Neural-network predictions for real and hypothetical materials (not simulated directly):

amorphous Hf78Ti11Al5Nb6 oxide
functional: ML-r2SCAN+rVV10
remark: a learned potential made the glass
formation energy E_f: -3.61 eV/atom

a-Hf-P-Zr-O-N (cation ratio Hf:P:Zr = 72:20:8, N/(N+O) = 0.47)
functional: ML-r2SCAN+rVV10
remark: a learned potential made the glass
formation energy E_f: -2.55 eV/atom

amorphous titanium hafnium oxide (Hf/(Ti+Hf) = 0.49)
functional: ML-r2SCAN+rVV10
remark: a learned potential made the glass
formation energy E_f: -3.52 eV/atom

a-Sb–Te–S (3 at.% Sb, 21 at.% Te and 76 at.% S)
functional: ML-r2SCAN+rVV10
remark: a learned potential made the glass
formation energy E_f: 0.12 eV/atom

a-GaSiZnOx (Ga:Si:Zn = 54:29:17)
functional: ML-r2SCAN+rVV10
remark: a learned potential made the glass
formation energy E_f: -2.24 eV/atom

a-Hf–Te–Se (28 at.% Hf, 40 at.% Te and 32 at.% Se)
functional: ML-r2SCAN+rVV10
remark: a learned potential made the glass
formation energy E_f: -0.82 eV/atom

amorphous MoZr alloy (atomic ratio Mo:Zr = 80:20)
functional: ML-r2SCAN meta-GGA
remark: a learned potential made the glass
formation energy E_f: 0.25 eV/atom

amorphous Co90Si10 oxide
functional: ML-r2SCAN+rVV10
remark: a learned potential made the glass
formation energy E_f: -1.74 eV/atom